# Properties predicted by machine learning for possibly hypothetical materials (not calculations)

Crystal & Space group & Case & Theory & Remark & Result \\
\hline
Ce2In3C6 & Ia-3 & - & ML-DFT-r2SCAN & - & Drude plasma energy ħΩ_p 1.76 eV \\
rhombohedral Cu$_{6}$Ru$_{2}$Ge & No. 148 & - & ML-DFT-r2SCAN & - & predicted band gap E$_{g}$ 0.00 eV \\
orthorhombic ordered BaAl$_{1.5}$Ga$_{0.5}$Sn$_{2}$ & No. 35 & - & ML-DFT-r2SCAN & - & Drude plasma energy ħΩ_p 4.48 eV \\
tetragonal Bi$_{2}$AgLa & No. 129 & neutral Bi vacancy, Bi-rich & ML-r2SCAN+rVV10 & - & energy of formation 1.15 eV \\
monoclinic CuAc$_{2}$As$_{2}$O & No. 12 & - & ML-DFT-r2SCAN & - & hole effective mass m$_{h}$* 0.37 m0 \\
Yb$_{3}$Ge$_{5}$ deposited on 3C-SiC(110) & - & - & ML-r2SCAN with HSE06 band edges & this method failed a lab check & n-type Schottky barrier 0.60 eV \\
(1 0 0) monoclinic V$_{2}$EuO$_{6}$ surface & No. 12 & - & ML-DFT-r2SCAN & - & γ$_{surf}$ 0.56 J m⁻² \\
Ta$_{0.54}$Si$_{0.25}$Y$_{0.21}$O$_{1.083}$N$_{0.722}$ glass & - & - & ML-DFT-r2SCAN & a learned potential made the glass & predicted electronic gap counting tail states 2.65 eV \\
Si$_{18}$As$_{3}$Se$_{79}$ glass & - & - & an ML model of a learned potential & - & ρ 3.54 g/cm3 \\
amorphous Si81W10Fe9 oxide & - & - & ML-r2SCAN with HSE06's shift & a learned potential made the glass; this method failed a lab check & predicted optical band gap E$_{g}$ from the Tauc plot 4.92 eV \\
Si$_{14}$Ge$_{10}$Ga$_{19}$S$_{48}$Se$_{9}$ glass & - & - & ML-DFT-HSE06 & a learned potential made the glass & predicted band gap excluding tail states 2.72 eV \\
Li2SrGeO4 & I-42m & - & ML-DFT-r2SCAN & - & electron effective mass 0.46 m0 \\
Zr2Rh on ZnS(110) & - & - & ML-DFT-r2SCAN & - & interface energy -0.47 J m⁻² \\
As$_{39}$Ge$_{61}$ glass & - & - & ML-DFT-HSE06 & a learned potential made the glass & predicted band gap excluding tail states 1.56 eV \\
tetragonal ZrAl$_{3}$(001)/β-Zr$_{2}$N$_{2}$S(10$\bar{1}$0) interface & - & - & ML-r2SCAN+rVV10 & this method failed a lab check & ideal work of separation 1.74 J m⁻² \\
(1 1 0) cubic Au$_{12}$Hg$_{4}$Ag$_{13}$ surface & No. 217 & - & ML-DFT-r2SCAN & - & γ$_{surf}$ 0.80 J m⁻² \\
ErAu deposited on 3C-SiC(001) & - & - & ML-DFT-r2SCAN & - & interface energy 1.64 J m⁻² \\
Mg3In2Bi4S12 & P1 & S migration by the vacancy mechanism, charge: 1, path: the easiest & ML-HSE06 on a learned potential's paths & - & diffusion barrier 0.87 eV \\
Si2BP & Cc & (13-3) surface, from the bulk band edges & ML-r2SCAN+rVV10 & - & ionization energy 5.20 eV \\
La3Ge3BPt6Rh3 & P-3m1 & - & ML-DFT-r2SCAN & - & ρ(300 K) 55 μΩ-cm \\
44.2ZnO–34.7BaO–15.8ZrO$_{2}$–5.3In$_{2}$O$_{3}$ glass (mol%) & - & - & ML-r2SCAN+rVV10 & a learned potential made the glass & ρ 5.59 g/cm3 \\
Ru(0001) on KBr(001) (rock salt structure) & - & - & ML-r2SCAN+rVV10 & this method failed a lab check & ideal work of separation 0.51 J m⁻² \\
orthorhombic InNb$_{4}$Ac$_{2}$HS$_{15}$ & No. 36 & - & ML-r2SCAN+rVV10 & - & electron effective mass 1.47 m0 \\
Co3Al3Si4 & P-3m1 & (01-12) surface & ML-DFT-r2SCAN & - & γ$_{surf}$ 1.62 J m⁻² \\
trirutile MgSb$_{2}$O$_{6}$(001)/wurtz-kesterite Ag$_{2}$ZnSiS$_{4}$(010) interface & - & - & ML-r2SCAN+rVV10 & this method failed a lab check & ideal work of separation 1.11 J m⁻² \\
two-layer BaSb$_{2}$F$_{12}$ slab & - & - & ML-r2SCAN+rVV10 & this method failed a lab check & W$_{sep}$ 0.284 J m⁻² \\
junction between Ga$_{0.4375}$Al$_{0.5625}$Sb and In$_{0.125}$Al$_{0.875}$As$_{0.6875}$P$_{0.3125}$, strained to In$_{0.375}$Al$_{0.625}$As (001) & - & - & ML-HSE06+SOC & this method failed a lab check & conduction band offset of In$_{0.125}$Al$_{0.875}$As$_{0.6875}$P$_{0.3125}$ with respect to Al$_{0.5625}$Ga$_{0.4375}$Sb -0.27 eV \\
junction between Ba$_{0.5}$Sr$_{0.5}$Hf$_{0.25}$Ti$_{0.75}$O$_{3}$ and AgSb$_{0.75}$Nb$_{0.25}$O$_{3}$, strained to SrTiO$_{3}$ (001) & - & - & an ML model of a dielectric-dependent hybrid+SOC & this method failed a lab check & conduction band offset of AgNb$_{0.25}$Sb$_{0.75}$O$_{3}$ with respect to Ba$_{0.5}$Sr$_{0.5}$Hf$_{0.25}$Ti$_{0.75}$O$_{3}$ -0.98 eV \\
monoclinic Zn$_{2}$HgS$_{3}$ & No. 9 & Li-on-Zn substitution, in the growth that favours it most & ML-r2SCAN+rVV10 with HSE06 band edges & further charges may be stable & formation energy with the Fermi level at midgap 0.13 eV \\
junction between Si$_{0.0625}$Ge$_{0.875}$Sn$_{0.0625}$ and Ge$_{0.53125}$Si$_{0.46875}$, strained to Si$_{0.75}$Ge$_{0.25}$ (110) & - & - & ML-HSE06+SOC & this method failed a lab check & conduction band offset of Si$_{0.46875}$Ge$_{0.53125}$ with respect to Si$_{0.0625}$Ge$_{0.875}$Sn$_{0.0625}$ 0.07 eV \\
Ca4NbCo5 & P4/mmm & - & ML-DFT-r2SCAN & - & Drude plasma energy ħΩ_p 2.35 eV \\
monoclinic PtY$_{6}$As$_{2}$Se$_{3}$ & No. 12 & - & ML-DFT-r2SCAN & - & compression modulus 77 GPa \\